{"compound": "non-crystalline Hf₂₈La₇.₉O₅₆.₄N₇.₇", "method": "ML-r²SCAN with HSE06's shift", "remark": "a learned potential made the glass; this method failed a lab check", "estimated Tauc band gap [eV]": 4.2}